Estimates, from a fitted model

# ML-estimated Hill shear modulus [gigapascals]; ML-estimated melting point [K]; ML-estimated Vickers hardness H_V [GPa]; ML-estimated Debye temperature [kelvin]
Mg$_3$O$_{12}$Sc$_2$Si$_3$, 84, 1985, 13.0, 730
Mn5.024Al0.4256Zn0.0224Si2.528 [P63/mcm], 89, 1477, 11.2, 550
Fe$_{0.9053}$Mn$_{0.0377}$O, 52, 1581, 5.3, 460
BaCo, 7.9, 903, 1.35, 130
Ti0.99Zr0.01C, 192, 3325, 30.1, 930
AsHO$_4$Sr, 31.3, 1255, 3.14, 380
Nd$_{0.816}$Sm$_{0.034}$Fe$_4$Sb$_{12}$, 56, 1190, 4.36, 300
Cu$_2$O$_4$Si, 54, 1477, 7.4, 480
Zr2FeSb2Pd, 68, 1686, 6.9, 350
MgNdSi, 47.3, 1600, 4.48, 350
Cd0.95Te0.05 [Cmce], 18.6, 646, 0.99, 180
Fe$_{0.51}$Cu$_{0.49}$Al$_2$O$_4$, 91, 1820, 14.8, 720
Pd$_{1.65}$Mn$_{0.35}$In, 36.1, 1310, 3.02, 210
Fe$_{0.8958}$Al$_{0.0471}$O, 52, 1589, 5.8, 470
Si$_{10}$Yb$_{11}$, 43.6, 1674, 4.61, 280
Mn$_{2.43}$Sc$_{0.047}$Fe$_{0.423}$Ca$_{0.12}$Ga$_{1.98}$Ge$_3$O$_{12}$, 69, 1583, 9.6, 520
CuNiPO4·H2O, 33.6, 1015, 5.00, 430
GaNdS$_3$, 32.9, 1399, 3.61, 300
Cl$_{10}$TeY$_2$, 7.3, 654, 1.06, 170
Gd$_3$Nb$_3$O$_{22}$Rb$_4$Ti$_4$, 58, 1767, 6.2, 420
Ti2AlC0.49N0.51 [P63/mmc], 122, 2351, 4.70, 740
CsH$_3$Sr [Pm-3m], 13.9, 984, 1.47, 230
Bi$_2$O$_9$Si$_3$ [P6$_3$/m], 42.1, 1340, 6.9, 390
In0.29Sn0.71, 14.1, 475, 0.86, 160